crystal & theory & remark & ideal work of separation [J/m²] \\
\hline
Fm-3m Rb2Te(111) on Fm-3m Al(111), fit 4 & ML-r²SCAN+rVV10 & this method failed a lab check & 0.33 \\